Task: estimate the ML-r²SCAN result for H24C29N8O3 [P-1].
Answer: static dielectric constant 4.16

Task: estimate the ML-r²SCAN result for WSe2O9 [P-1].
Answer: mean electron effective mass 1.81 electron masses

Q: What does ML-r²SCAN give for Sr3CaHg [Cm]?
A: The formation energy is -0.23 eV per atom.

Task: estimate the ML-r²SCAN result for Rb2Ba2CaZnCuF15 [P-1] (temp. 300 K).
Answer: isotopically pure lattice thermal conductivity 0.86 W/(m K)

Q: What does ML-r²SCAN+rVV10 give for amorphous Zr68Ca32 oxide (remark: a learned potential made the glass)?
A: The formation energy is -3.57 eV/atom.

Task: estimate the ML-r²SCAN+rVV10 result for the MnF2(100)/RbHoSe2(0001) interface, coincidence cell 2 (remark: this method failed a lab check).
Answer: work of separation 0.27 J/m²

Task: estimate the ML-r²SCAN result for Pd3Zn5(111) surface [Cmmm].
Answer: work function 4.41 eV

Task: estimate the ML-r²SCAN with HSE06 band edges result for a Cr atom occupying a Pb lattice site in Pb5O8 [C2/m] (remark: further charges may be stable).
Answer: transition level above valence band (+1/0) 1.40 eV

Task: estimate the ML-HSE result for Mg3PN [Pnma].
Answer: formation energy -0.81 eV per atom

Q: What does ML-r²SCAN+rVV10 give for a-Hf0.72P0.2Zr0.08O2.1 (remark: a learned potential made the glass)?
A: The Young's modulus is 117 GPa.

Task: estimate the ML-r²SCAN+rVV10 result for GeTeSe(11-1) surface [Cc].
Answer: ionization potential 5.40 eV

Task: estimate the ML-r²SCAN result for Sc2ReB3(111) surface [Cmcm].
Answer: work function 3.75 eV

Task: estimate the ML-r²SCAN result for LiRaH3 [Pm-3m].
Answer: hole mass 0.58 m_e

Q: What does ML-r²SCAN give for AgSi2S4 [Fd-3m]?
A: The shear modulus is 23.3 GPa.

Task: estimate the ML-HSE result for HfO(SO4) [C2/m].
Answer: electronic permittivity 2.89

Task: estimate the ML-r²SCAN result for ZnSi(BO3)2 [R-3].
Answer: static dielectric constant 9.7

Q: What does an ML model of a dielectric-dependent hybrid with spin–orbit coupling give for the SrZr0.25Sn0.75O3/LaSc0.75In0.25O3 heterojunction grown on PbSnO3(001) (remark: this method failed a lab check)?
A: The electron barrier from the first layer into the second is 1.64 eV.

Task: estimate the ML-r²SCAN result for Y2NiPd4Te4 [P3m1].
Answer: formation energy -0.83 eV per atom

Task: estimate the ML-r²SCAN result for a-HfSiO4 with a Ru3Mg metal gate (remark: a learned potential made the glass).
Answer: unrelaxed work of separation 1.65 J/m²

Q: What does ML-r²SCAN give for Ca2Ni4GaSi3 [P4mm]?
A: The shear modulus is 48.7 GPa.

Q: What does ML-r²SCAN+rVV10 give for Tl8PdPt3Br8Cl8 [P3] (remark: without LO-TO splitting)?
A: The highest zone-center phonon frequency is 306 cm⁻¹.

Q: What does an ML model of a dielectric-dependent hybrid with spin–orbit coupling give for the BiAl0.25Y0.75O3/Ba0.5Sr0.5TiO3 heterojunction grown on NdGaO3(001) (remark: this method failed a lab check)?
A: The hole barrier from the first layer into the second is 0.91 eV.

Task: estimate the ML-HSEsol result for MgCu16Ga8Al7Te32 [P-4].
Answer: formation energy -0.41 eV per atom

Task: estimate the ML-HSE06, on the structure from r²SCAN+U result for manganese(III) arsenate [P21/c].
Answer: electronic permittivity 3.77

Task: estimate the ML-r²SCAN+U result for CuPbPt2O6 [Cmmm].
Answer: bulk modulus 188 GPa

Q: What does ML-r²SCAN give for LiBO2 [I-42d]?
A: The hole mass is 2.37 m_e.

Task: estimate the ML-r²SCAN+U+rVV10 result for calcium sulfate [Imma].
Answer: formation energy -2.38 eV per atom

Task: estimate the ML-r²SCANh result for Rb3LuIn3Bi2Sb3 [Pmmn] (remark: without LO-TO splitting).
Answer: highest zone-center phonon frequency 182 cm⁻¹

Task: estimate the ML-r²SCAN result for Nd3ZrSe5 [P63mc].
Answer: shear modulus 34.2 GPa

Task: estimate the ML-r²SCAN result for CoCuBe6 [R-3m].
Answer: resistivity at 300 K 11.2 μΩ cm

Q: What does ML-HSEsol give for GaAl31Sb16P16 [C2]?
A: The predicted band gap is 1.72 eV.

Q: What does ML-r²SCAN give for Sc4BN [P-3m1]?
A: The predicted band gap is 0.00 eV.